Estimated by a model fitted to DFT

Calculations on the Sc2C (01-11)/LaPd3 (110) interface with surrogate r²SCAN+rVV10 yield an ideal work of separation (W_sep) of 2.89 J/m2. Calculations on P6/mmm YGa2(0001) on P42/mnm RuO2(101) with surrogate r²SCAN+rVV10 yield an ideal work of separation (W_sep) of 3.94 J/m2.